Surrogate-model predictions for real and hypothetical materials (not calculations)

| Formula | Functional | Remark | Predicted Eg (Tauc) [eV] |
|---|---|---|---|
| melt-quenched amorphous Hf–Y–Si–O–N (28.2 at.% Hf, 5.7 at.% Y, 4.2 at.% Si, 39 at.% O and 22.9 at.% N) | ML-r²SCAN with HSE06's shift | a learned potential made the glass; this method failed a lab check | 3.6 |
| amorphous Mg42S30Te28 | ML-r²SCAN with HSE06's shift | a learned potential made the glass; this method failed a lab check | 2.2 |
| melt-quenched amorphous Y–B–Zr–O–N (17.9 at.% Y, 15.1 at.% B, 7.7 at.% Zr, 48 at.% O and 11.3 at.% N) | ML-r²SCAN with HSE06's shift | a learned potential made the glass; this method failed a lab check | 4.2 |
| melt-quenched amorphous HfAsPSe (atomic ratio Hf:As:P:Se = 5:29:9:57) | ML-r²SCAN with HSE06's shift | a learned potential made the glass; this method failed a lab check | 1.6 |